| crystal | symmetry | system | theory | remark | result |
|---|---|---|---|---|---|
| lanthanum stannate | C2/m, no. 12 | N incorporated on the O sublattice | ML-HSE06 hybrid DFT | further charges may be stable | acceptor ionization energy (-1/0) 2.28 eV |
| amorphous Sb30Se70 | - | - | an ML model of a learned potential | - | density 5.10 g cm⁻³ |
| NaLi₂AsS₄ | I4̄2m, no. 121 | - | ML-r2SCAN meta-GGA | - | directionally averaged lattice thermal conductivity κ_l at room temperature for a monoisotopic composition (Peierls–Boltzmann equation, r2SCAN) 1.51 W m⁻¹ K⁻¹ |
| film of Mg(0001) on TaB₂(0001), coincidence cell 2 | - | - | ML-r2SCAN+rVV10 | this method failed a lab check | work of separation W_sep 3.29 J/m² |
| Ba2HgN2 | I4/mmm | - | ML-r2SCAN+rVV10 | - | formation energy from the elements -0.56 eV/atom |
| CaZnO₂ | P3₁21, no. 152 | - | ML-HSEsol | - | high-frequency dielectric constant 3.30 |
| RbLu2InMo3O14 | C2/c | - | ML-HSE06 hybrid DFT | - | predicted energy band gap 4.65 eV |
| Ca12Ti2Ga36Ni4Ir3 | C2/m | (112) surface | ML-r2SCAN meta-GGA | - | WF 3.74 eV |